Machine-learning estimates, not calculations

[estimated r2SCAN+rVV10] NiB(110) on IrGe4(0001): interfacial work of separation = 2.55 J/m^2
[estimated r2SCAN+rVV10] TiGa3(001) on ZrSiSe(001): interfacial work of separation = 1.4 J/m^2
[estimated r2SCAN+rVV10] GeAsSe(001) on Sr3BiN(100): interfacial work of separation = 1.11 J/m^2
[estimated r2SCAN+rVV10] P63mc CdBr2(0001) [4H polytype] on Fm-3m Li2Te(111): interfacial work of separation = 0.23 J/m^2
[estimated r2SCAN+rVV10] ScAlN2(010) [wurtzite (10-10)] on CaPdF6(01-12): interfacial work of separation = 2.5 J/m^2
[estimated r2SCAN+rVV10] Mg(10-11) on FeCo(110): interfacial work of separation = 2.73 J/m^2
[estimated r2SCAN+rVV10] PrB6(111) on Li(100): interfacial work of separation = 1.56 J/m^2
[estimated r2SCAN+rVV10] MoP2(010) on NiSi2(111): interfacial work of separation = 1.59 J/m^2
[estimated r2SCAN+rVV10] Nd2O2S(0001) on Ca3BiN(110): interfacial work of separation = 0.64 J/m^2
[estimated r2SCAN+rVV10] ZrC(100) on Sc5Si3(0001): interfacial work of separation = 2.04 J/m^2
[estimated r2SCAN+rVV10] NbGe2(10-10) on V3Sb(110): interfacial work of separation = 5.16 J/m^2
[estimated r2SCAN+rVV10] Pd(100) on Ag2BaSnS4(010) (remark: this method failed a lab check: work of separation): interfacial work of separation = 1.81 J/m^2
[estimated r2SCAN+rVV10] Pm-3m RuAl(100) on P63/mmc Ti(10-10): interfacial work of separation = 7.27 J/m^2
[estimated r2SCAN+rVV10] NbO(110) on FeRh(110): interfacial work of separation = 2.17 J/m^2
[estimated r2SCAN+rVV10] Ru2Si(010) on LaPd3(110): interfacial work of separation = 3.49 J/m^2
[estimated r2SCAN+rVV10] HfH2(101) on Dy(10-10): interfacial work of separation = 2.28 J/m^2
[estimated r2SCAN+rVV10] Be(0001) on MgS(100) (remark: this method failed a lab check: work of separation): interfacial work of separation = 0.41 J/m^2
[estimated r2SCAN+rVV10] Sr(001) on a MgO(001) substrate (remark: this method failed a lab check: a work of adhesion's change between two substrates): interfacial work of separation = 0.24 J/m^2
[estimated r2SCAN+rVV10] Zr3Te(110) on ZrN(100): interfacial work of separation = 2.88 J/m^2
[estimated r2SCAN+rVV10] Fd-3m ScNi2(111) on Fm-3m CsF(110) (remark: this method failed a lab check: work of separation): interfacial work of separation = 1 J/m^2
[estimated r2SCAN+rVV10] P4/mmm CuAu(101) on R-3c LaCuO3(01-12): interfacial work of separation = 2.34 J/m^2
[estimated r2SCAN+rVV10] Pmmn Cu3Sn(001) on P42/mnm MgH2(101) (remark: this method failed a lab check: work of separation): interfacial work of separation = 0.94 J/m^2
[estimated r2SCAN+rVV10] Fm-3m HfN(100) on P63/mmc Co(0001): interfacial work of separation = 3.3 J/m^2
[estimated r2SCAN+rVV10] Pm-3m LaZn(110) on Pm-3m ErMg(111): interfacial work of separation = 1.98 J/m^2
[estimated r2SCAN+rVV10] NaN3(01-12) on CaCN2(01-12): interfacial work of separation = 0.77 J/m^2
[estimated r2SCAN+rVV10] PrH2(111) on Ag3AsS3(11-20) (remark: this method failed a lab check: work of separation): interfacial work of separation = 1.49 J/m^2
[estimated r2SCAN+rVV10] Ca3Ti2O7(110) on AlInN2(010) [wurtzite (10-10)]: interfacial work of separation = 1.35 J/m^2
[estimated r2SCAN+rVV10] CaIn2P2(10-10) on CaI2(0001): interfacial work of separation = 0.19 J/m^2
[estimated r2SCAN+rVV10] BiOF(001) on ZnP2(001): interfacial work of separation = 0.43 J/m^2
[estimated r2SCAN+rVV10] TiAl(001) on Gd2Ti2O7(110) (remark: this method failed a lab check: work of separation): interfacial work of separation = 1.96 J/m^2
[estimated r2SCAN+rVV10] Hf(0001) on CuS2(110): interfacial work of separation = 4.77 J/m^2
[estimated r2SCAN+rVV10] I41/amd MoB(001) on Pnma Mg2SiO4(100) (remark: this method failed a lab check: work of separation): interfacial work of separation = 1.03 J/m^2